Estimated by a model fitted to DFT

When Fm$\bar{3}$m Co (100) covered by I4/mcm Ta$_{2}$Ni (110) is calculated with ML-predicted r2SCAN+rVV10, the work of separation is 5.32 J/m². When C2/m Ga$_{4}$GeO$_{8}$ (20$\bar{1}$) covered by P4/mmm CoPt (101) is calculated with ML-predicted r2SCAN+rVV10 (remark: this method failed a lab check: work of separation), the work of separation is 0.49 J/m². When P$\bar{4}$m2 InGaP$_{2}$ (100) [zincblende (110)] covered by P4$_{1}$2$_{1}$2 SiO$_{2}$ (100) is calculated with ML-predicted r2SCAN+rVV10, the work of separation is 1.79 J/m². We ran ML-predicted r2SCAN+rVV10 on F$\bar{4}$3m InAs (100) covered by I4$_{1}$/amd YSi$_{2}$ (001) (remark: this method failed a lab check: work of separation) and found that its work of separation is 1.55 J/m². We ran ML-predicted r2SCAN+rVV10 on Ibam Ti$_{6}$Ge$_{5}$ (110) covered by Pm$\bar{3}$m TbHg (110) and found that its work of separation is 2.51 J/m². When I4/mmm PbF$_{4}$ (001) covered by F$\bar{4}$3m CdSe (100) is calculated with ML-predicted r2SCAN+rVV10, the work of separation is 0.79 J/m². We ran ML-predicted r2SCAN+rVV10 on R-3m KDyS2(10-14) on P63/mmc CaIn2P2(10-10) and found that its work of separation is 0.67 J/m². When P6222 NbSi2(10-10) on Pm-3m LaPb3(100) is calculated with ML-predicted r2SCAN+rVV10, the work of separation is 2.08 J/m². We ran ML-predicted r2SCAN+rVV10 on P6/mmm FeSn (10$\bar{1}$0) covered by Pnma IrGe (001) and found that its work of separation is 2.45 J/m². We ran ML-predicted r2SCAN+rVV10 on Fm$\bar{3}$m Ag (100) covered by I4/mcm Ni$_{2}$B (211) and found that its work of separation is 2.64 J/m². We ran ML-predicted r2SCAN+rVV10 on Im$\bar{3}$m Nb (100) covered by P6$_{4}$22 TaSi$_{2}$ (10$\bar{1}$0) and found that its work of separation is 4.77 J/m². We ran ML-predicted r2SCAN+rVV10 on P6$_{3}$/mmc Ti$_{2}$AlN (0001) covered by I4/mcm Hf$_{2}$Ge (211) and found that its work of separation is 4.12 J/m².